Approximate values from a learned model for real and hypothetical materials (not first-principles results)

## amorphous Sr85Si15 oxide
ML-r²SCAN+rVV10 results
remark: a learned potential made the glass
ρ: 4.31 g/cc

## interface of Al0.6875Ga0.3125Sb with InAs, (001) orientation, at the in-plane lattice constant of In0.875Al0.125As
ML-HSE06 + spin-orbit coupling results
remark: this method failed a lab check
valence band offset of Al0.6875Ga0.3125Sb with respect to InAs: 0.39 eV